Machine-learning estimates for known or invented materials (not first-principles results).

Calculations on Ta$_{6}$Cr$_{12}$H$_{9}$Cl$_{3}$O$_{26}$ [R$\bar{3}$m, rhombohedral] with ML-HSE yield a predicted band gap of 1.9 eV.